| Crystal | Space group | Theory | Unscreened plasma frequency [eV] |
|---|---|---|---|
| Ni₃ZrMn₈ | P1 | ML-r²SCAN | 1.39 |